Estimates, from a fitted model

# ML-estimated formation enthalpy [eV/atom]; ML-estimated bulk modulus K [GPa]; ML-estimated volume per atom [Å³/atom]; ML-estimated linear coefficient of thermal expansion [ppm/°C]; ML-estimated melting temperature [K]
MoC (molybdenum monocarbide): -0.19, 351, 10.25, 4.9, 2913
Co₂AlSn: -0.33, 164, 13.33, 12.1, 1512
SiH4: 0.03, 3.52, 13.79, 32.7, 104
Sc2Ni: -0.38, 83, 18.94, 13.2, 1286
B₂Br₅O₄: -0.99, 10.1, 22.2, 33.6, 360
CaMo₂O₇: -2.34, 34.1, 15.20, 14.3, 1118
MnSe₆O₁₃: -1.02, 38.5, 14.45, 18.2, 743
Cmmm Nd₂ICN₃: -1.32, 65, 19.91, 12.2, 1542